A fitted model's guesses for real and hypothetical materials (not first-principles results):

| formula | symmetry | theory | RMS Fermi velocity [×10⁵ m/s] |
|---|---|---|---|
| Mg2Ag8Zn | Imm2 | ML-DFT-r2SCAN | 11.1 |
| Ta2CoIr9 | P4/mmm | ML-DFT-r2SCAN | 4.22 |
| Be3Bi8Se4S | P-3m1 | ML-DFT-r2SCAN | 4.26 |
| Ba2ScYO6 | Fm-3m | ML-DFT-r2SCAN | 2.18 |
| NpIr2P2 | P4/nmm | ML-DFT-r2SCAN | 2.96 |
| Pt2GaSi2 | C2/m | ML-DFT-r2SCAN | 8.1 |
| LaNbHf2 | Pnma | ML-DFT-r2SCAN | 2.52 |
| Zr9Co3MoAs2P4 | P63/mmc | ML-DFT-r2SCAN | 2.33 |